Compound & Theory & Remark & Density [g/cm³] \\
\hline
amorphous Co92Hf8 & ML-r²SCAN & a learned potential made the glass & 9.76 \\
amorphous Sb89Hf11 oxide & ML-r2SCAN+rVV10 & a learned potential made the glass & 6.03 \\
amorphous Sn19Te32Se49 (at.%) & ML-r2SCAN+rVV10 & a learned potential made the glass & 5.25 \\
amorphous ZrO2–HfO2–SiO2 (49 mol% ZrO2, 40 mol% HfO2, 11 mol% SiO2) & ML-r2SCAN+rVV10 & a learned potential made the glass & 6.74 \\
amorphous Mg83Si10Ga7 oxide & ML-r2SCAN+rVV10 & a learned potential made the glass & 3.13 \\
amorphous Ni53Au27Ca20 (at.%) & ML-r²SCAN & a learned potential made the glass & 9.49 \\
amorphous Cu60Ti32Al8 (at.%) & ML-r²SCAN & a learned potential made the glass & 6.74 \\
amorphous TiO2–SiO2–HfO2 (38 mol% TiO2, 32 mol% SiO2, 30 mol% HfO2) & ML-r2SCAN+rVV10 & a learned potential made the glass & 4.96 \\
amorphous Si54La24Ba22 oxide & ML-r2SCAN+rVV10 & a learned potential made the glass & 4.28 \\
amorphous (HfO2)0.675(La2O3)0.278(Ta2O5)0.046 & ML-r2SCAN+rVV10 & a learned potential made the glass & 7.91 \\
amorphous Si22Te43S35 (at.%) & ML-r2SCAN+rVV10 & a learned potential made the glass & 3.68 \\
amorphous Ga70Nb30 & ML-r²SCAN & a learned potential made the glass & 7.26 \\
amorphous Mo74Ti12B14 (at.%) & ML-r²SCAN & a learned potential made the glass & 8.82 \\
amorphous In10Te17Se73 (at.%) & ML-r2SCAN+rVV10 & a learned potential made the glass & 4.88 \\
amorphous (ZnO)0.602(B2O3)0.205(ZrO2)0.193 & ML-r2SCAN+rVV10 & a learned potential made the glass & 4.51 \\
amorphous (Al2O3)0.508(SiO2)0.361(Nb2O5)0.131 & ML-r2SCAN+rVV10 & a learned potential made the glass & 3.28 \\
amorphous Zr40Co30Ta6B24 (at.%) & ML-r²SCAN & a learned potential made the glass & 7.70 \\
amorphous (Al2O3)0.64(La2O3)0.26(Nb2O5)0.1 & ML-r2SCAN+rVV10 & a learned potential made the glass & 4.39 \\
amorphous Ta21Fe18Si47B14 (at.%) & ML-r²SCAN & a learned potential made the glass & 8.15 \\
amorphous (BaO)0.69(GeO2)0.22(TeO2)0.09 & ML-r2SCAN+rVV10 & a learned potential made the glass & 5.39 \\
amorphous Zr60Si20Nb12Zn8 oxide & ML-r2SCAN+rVV10 & a learned potential made the glass & 4.77 \\
melt-quenched amorphous GeHfON (25.2 at.% Ge, 13 at.% Hf, 32.8 at.% O and 29.1 at.% N) & ML-r2SCAN+rVV10 & a learned potential made the glass & 6.54 \\
amorphous (SiO2)0.824(B2O3)0.077(BaO)0.077(La2O3)0.022 & ML-r2SCAN+rVV10 & a learned potential made the glass & 2.65 \\
amorphous Hf0.76Ca0.24O0.42N0.89 & ML-r2SCAN+rVV10 & a learned potential made the glass & 8.42 \\